Estimates, from a fitted model

Table. ML-estimated thermal conductivity κ [W/(m K)].
Al3H13Te = 3.67
AgGaIn4S8 = 1.78
BiCoHf = 8.8
Pd(GaSe2)2 = 2.61
Ge4Ni3Tb3 = 11.0
CeNS2Sb = 1.45
Nb4SiS4 = 3.45
RbAlS2 (space group I-42d) = 1.90
Zr0.42Hf0.7Ir0.98Sb0.9 = 5.2
Fe0.06Pt0.94Se2 = 3.74
AsO7Yb3 = 2.98
CeTi4Al8 = 10.3
BaAl2GeSe6 = 0.69
Na2Y3F11 = 4.03
GaSb0.96As0.04 = 16.9
Ga0.96Al0.04AgSe2 = 0.84
Hf2S3 = 15.6
BFH4NPSe4 = 1.07
TmBa4P12 = 1.21
OSb4Te2 = 0.66
AuBr4Tl = 0.430
Ag3Se2Tl = 0.225
Mg1.2Ni0.8Sn = 37.3
Cd6Cr2GeO14W = 1.53